crystal; symmetry; system; functional; remark; result
MnLaBa2Se5; Cmc21, orthorhombic; -; ML-r2SCAN+rVV10; -; G-modulus 16.7 GPa
TiAl(101) bonded to rock salt-type TaC(001); -; -; ML-r2SCAN+rVV10; this method failed a lab check; interfacial work of separation 2.80 J/m2
orthorhombic PtSi(100) contact to orthorhombic SrBi2Ta2O9(100); -; -; ML-r2SCAN+rVV10 with HSE06 band edges; this method failed a lab check; electron injection barrier 0.75 eV
NbB2/4H-SiC(0001) Schottky contact; -; -; ML-r2SCAN with HSE06 band edges; this method failed a lab check; electron injection barrier 0.35 eV
Ag3SnF7; Cm; Ag vacancy, in the growth that favours it most; ML-r2SCAN with HSE06 band edges; further charges may be stable; energy of defect formation with the Fermi level at the gap centre 0.22 eV
CrH4Ti(C2O4)2·2H2O; P6422, hexagonal; -; ML-r2SCAN+U+rVV10; -; effective mass of holes 11.7 mₑ
amorphous tungsten-barium alloy (62 at.% W and 38 at.% Ba); -; -; ML-r2SCAN with HSE06's shift; "a learned potential made the glass; this method failed a lab check"; predicted Tauc optical gap 2.16 eV
amorphous Si75Al25 oxynitride with 44% N; -; -; ML-r2SCAN+rVV10; a learned potential made the glass; energy of formation -2.09 eV per atom
CoZrC2; Fd-3m, cubic; -; ML-DFT (r2SCAN); -; G-modulus 142 GPa
Nb9Yb2K3Sb2O30; P-42m, tetragonal; temperature: 300; ML-DFT (r2SCAN); -; κL (avg., isotopically pure, 300 K, r2SCAN-BTE) 1.56 W m-1 K-1
amorphous SiO2/HfO2 interface modified by an oxide layer of 75 at.% Zr and 25 at.% V on a cation basis; -; -; ML-DFT (r2SCAN); "a learned potential made the glass; this method failed a lab check; the HfO2 is largely crystalline"; ΔVT -0.144 V
BePd on In2AsP(001); -; -; ML-r2SCAN with HSE06 band edges; this method failed a lab check; electron injection barrier 0.00 eV
LaRh2Al; R-3m; -; ML-DFT (r2SCAN); -; ħω_p 3.73 eV
CoAl(110) bonded to sinoite-type Si2N2O(110); -; -; ML-r2SCAN+rVV10; this method failed a lab check; interfacial work of separation 1.95 J/m2
Ga(010) bonded to fluorite-type CaF2(110); -; -; ML-r2SCAN+rVV10; this method failed a lab check; interfacial work of separation 0.37 J/m2
In2Al3Sc4N9; Imm2, orthorhombic; -; ML-HSE06 with spin-orbit coupling where it matters, over all directions; -; me* 0.52 mₑ
Ti2AlN/CdSe(0001) Schottky contact; -; -; ML-DFT (r2SCAN); -; interfacial energy -1.24 J/m2
KInS2O6; Pnma, orthorhombic; -; ML-DFT (r2SCAN); -; effective mass of holes 4.1 mₑ
Rb2GeSe3; C2/m, monoclinic; -; ML-DFT (r2SCAN); without LO-TO splitting; top zone-centre optical mode 322 cm⁻¹
FeGeSi4; P2/m; -; ML-DFT (r2SCAN); -; bulk modulus B0 128 GPa
Pd(001) on Al2O3(01−12) (corundum structure); -; -; ML-r2SCAN+rVV10 with HSE06 band edges; -; electron injection barrier 4.65 eV
a-Ga40.8Y0.83O50.19N8.17; -; -; ML-r2SCAN with HSE06's shift; "a learned potential made the glass; this method failed a lab check"; predicted Tauc optical gap 3.13 eV
amorphous germanium-silicon-selenium-sulfur (11 at.% Ge, 27 at.% Si, 42 at.% Se and 20 at.% S); -; -; ML-r2SCAN+D3; a learned potential made the glass; ΔEf -0.38 eV per atom
Ru(10-11)/ML GaS; -; -; ML-r2SCAN+rVV10; -; work per unit area to rigidly separate the interface 1.32 J/m2
TiRe on diamond(001); -; -; ML-DFT (r2SCAN); -; interfacial energy 3.32 J/m2
junction between AlAsSb (Sb content 18.75%) and GaAsSb (Sb content 56.25%), pseudomorphic on In0.8125Ga0.1875As(001); -; -; ML-HSE06 + SOC; this method failed a lab check; conduction band lineup (GaAs0.4375Sb0.5625 measured from AlAs0.8125Sb0.1875) -0.23 eV
CrCuBaSe3; P21/m, monoclinic; -; ML-r2SCANh; -; predicted bandgap energy 1.05 eV
Rb2PbO2; P-1; -; ML-r2SCANh; without LO-TO splitting; top zone-centre optical mode 521 cm⁻¹
Ba2La6ZrBi6; C2; -; ML-hybrid DFT (HSE06); -; predicted bandgap energy 0.00 eV
Sr2Zn2CuO5; I4122; (112) surface; ML-DFT (r2SCAN); -; surface energy per unit area 1.05 J/m2
a-Al-Ta-Si-Sc-O (cation ratio Al:Ta:Si:Sc = 54:28:11:7); -; -; ML-DFT (r2SCAN); a learned potential made the glass; ΔEf -3.09 eV per atom
MnSrTeO6; P312, trigonal; -; ML-HSE06, on the structure from r2SCAN; -; high-frequency dielectric constant ε∞ 3.78